1. MoNi3/cadmium sulfide (0001) Schottky junction: ML-r²SCAN interfacial energy 0.94 J m-2
2. zirconium/aluminum phosphide (001) Schottky junction: ML-r²SCAN interfacial energy -0.99 J m-2
3. niobium monoxide/SiGe (110) Schottky junction: ML-r²SCAN interfacial energy -0.04 J m-2
4. MoNi3/aluminum phosphide (001) Schottky junction: ML-r²SCAN interfacial energy 0.75 J m-2
5. TaB2 on AlGaAs2(110): ML-r²SCAN interfacial energy 1.32 J m-2
6. iron tetraboride/InGaAs2 (001) Schottky junction: ML-r²SCAN interfacial energy 1.87 J m-2
7. RhGe on diamond(110): ML-r²SCAN interfacial energy 4.27 J m-2
8. platinum monogermanide/6H-SiC (000-1) Schottky junction: ML-r²SCAN interfacial energy 1.18 J m-2
9. LaIr5 on ZnO(10-10): ML-r²SCAN interfacial energy -0.90 J m-2
10. triiron silicide/gallium nitride (000-1) Schottky junction: ML-r²SCAN interfacial energy 2.39 J m-2
11. molybdenum/boron phosphide (110) Schottky junction: ML-r²SCAN interfacial energy 1.73 J m-2
12. lanthanum monogermanide/cadmium selenide (10-10) Schottky junction: ML-r²SCAN interfacial energy -1.38 J m-2
13. ZrNi3/aluminum phosphide (001) Schottky junction: ML-r²SCAN interfacial energy 0.70 J m-2
14. Sc3Si5/gallium arsenide (110) Schottky junction: ML-r²SCAN interfacial energy 0.17 J m-2
15. Ti3Ga/4H-SiC (0001) Schottky junction: ML-r²SCAN interfacial energy 0.42 J m-2
16. NbIr on CdS(0001): ML-r²SCAN interfacial energy 0.51 J m-2